Surrogate-model predictions

Ni2Si(101) [Pnma] covered by RuAl(110) [Pm-3m] by surrogate r2SCAN+rVV10 → work of separation 4.4 J/m²
Ga(010) on TiC(001) (rock salt structure) by surrogate r2SCAN+rVV10 (remark: this method has passed no lab check, and failed one on pairs that react) → work of separation 1.8 J/m²
interface between Ce(001) and CoSi(001) by surrogate r2SCAN+rVV10 (remark: this method has passed no lab check, and failed one on pairs that react) → work of separation 3.5 J/m²
Pnma SrGd2O4(100) on F-43m BAs(111)B by surrogate r2SCAN+rVV10 → work of separation 1.4 J/m²
RbSmS2(0001) [R-3m] covered by Au(100) [Fm-3m] by surrogate r2SCAN+rVV10 (remark: this method failed a lab check: work of separation) → work of separation 0.4 J/m²
ScSe(100) [Fm-3m] covered by Mo3Si(100) [Pm-3n] by surrogate r2SCAN+rVV10 → work of separation 2 J/m²
ScAl3(100) [Pm-3m] covered by PtSn(10-10) [P6_3/mmc] by surrogate r2SCAN+rVV10 → work of separation 1.8 J/m²
R-3m AgScO2(11-20) on R-3m NaScO2(10-11) by surrogate r2SCAN+rVV10 → work of separation 1.9 J/m²
TaSi2(10-10) [P6_422] covered by HoRh(100) [Pm-3m] by surrogate r2SCAN+rVV10 → work of separation 4.6 J/m²
P63/mcm Ta5N6(0001) on Fm-3m Co(100) by surrogate r2SCAN+rVV10 → work of separation 2.8 J/m²
InSe(0001) [P-6m2] covered by LaNbO4(110) [C2/c] by surrogate r2SCAN+rVV10 → work of separation 0.3 J/m²
InGaSb2(100) [P-4m2] [zincblende (110)] covered by LaGaO3(100) [Pnma] by surrogate r2SCAN+rVV10 → work of separation 0.7 J/m²
Sb(0001) [R-3m] covered by YIr2(110) [Fd-3m] by surrogate r2SCAN+rVV10 → work of separation 2.5 J/m²
interface between NiAl(110) and Ta3N5(110) by surrogate r2SCAN+rVV10 (remark: this method failed its lab check) → work of separation 1.3 J/m²
P4/mmm NbIr(101) on F-43m CdSe(110) by surrogate r2SCAN+rVV10 (remark: this method failed a lab check: work of separation) → work of separation 1.7 J/m²
Fe3Al(100) [Fm-3m] covered by CoB(110) [Pnma] by surrogate r2SCAN+rVV10 → work of separation 5 J/m²
P63/mmc Sr(10-10) on R-3m PdCoO2(0001) by surrogate r2SCAN+rVV10 → work of separation 4.6 J/m²
interface between Sr(111) and MoSi2(001) by surrogate r2SCAN+rVV10 (remark: this method has passed no lab check, and failed one on pairs that react) → work of separation 2.2 J/m²
InGaN2(010) [Pmc2_1] [wurtzite (10-10)] covered by MoO2(101) [P4_2/mnm] by surrogate r2SCAN+rVV10 (remark: this method failed a lab check: work of separation) → work of separation 1.4 J/m²
CdS(110) [F-43m] covered by YZn(111) [Pm-3m] by surrogate r2SCAN+rVV10 (remark: this method failed a lab check: work of separation) → work of separation 2.1 J/m²
HoMg(100) [Pm-3m] covered by CrB4(101) [Pnnm] by surrogate r2SCAN+rVV10 → work of separation 3.8 J/m²
interface between Cu(111) and SrO(001) by surrogate r2SCAN+rVV10 (remark: this method failed a lab check: a work of adhesion's change between two substrates) → work of separation 0.9 J/m²
interface between TiAl(101) and MgO(110) by surrogate r2SCAN+rVV10 (remark: this method failed a lab check: a work of adhesion's change between two substrates) → work of separation 1.9 J/m²
SiO2(10-10) [P3_221] covered by HoRh(111) [Pm-3m] by surrogate r2SCAN+rVV10 (remark: this method failed a lab check: work of separation) → work of separation 3.2 J/m²
Fddd TiSi2(111) on Fm-3m Al(110) by surrogate r2SCAN+rVV10 → work of separation 2.1 J/m²
Hf(10-10) [P6_3/mmc] covered by FeNi3(100) [Pm-3m] by surrogate r2SCAN+rVV10 → work of separation 4.8 J/m²
Fddd Ag2SeO4(001) on Immm RbO(001) by surrogate r2SCAN+rVV10 → work of separation 0.5 J/m²
AlInN2(010) [Pmc2_1] [wurtzite (10-10)] covered by LiF(100) [Fm-3m] by surrogate r2SCAN+rVV10 → work of separation 0.8 J/m²